Machine-learning estimates, not calculations

Q: What does ML-predicted r2SCAN give for diffusion of the F_C-Vac_C complex in 4H-silicon carbide (singly negative)?
A: The migration barrier is 3.78 eV.

Q: What does ML-estimated HSE06 give for Si on Hf's site next to interstitial C in monoclinic HfO2 (P21/c) (remark: shallow levels aren't counted)?
A: The transition level above valence band (+1/0) is 3.29 eV.

Task: estimate the ML-HSE06 result for the Hf_Al–Be_Al complex in alpha-aluminum oxide (R-3c, #167) (remark: shallow levels aren't counted).
Answer: transition level above valence band (+2/+1) 0.47 eV